Within ML-r2SCAN+rVV10 with HSE06 band edges, monolayer PtS2 on Mo(111) (remark: this method failed a lab check) is found to have an electron barrier of 1.74 eV.

the TiC (100)/SnSe2 monolayer junction was studied in ML-r2SCAN+rVV10 with HSE06 band edges (remark: this method failed a lab check), where its electron barrier equals 0.08 eV.

monolayer MoSSe (S side down) on Ni(111) was studied in ML-r2SCAN+rVV10 with HSE06 band edges (remark: this method failed a lab check), where its electron barrier equals 0.66 eV.

the 1T-TaS2/GeS monolayer junction was studied in ML-r2SCAN+rVV10 with HSE06 band edges (remark: this method failed a lab check), where its electron barrier equals 1.94 eV.